Al on Mg's site in Ba2MgSi2O7 (P-421m) was studied in ML-DFT-HSE06 (remark: further charges may be stable), where its transition level ε(0/-) measured from the VBM equals 6.2 eV.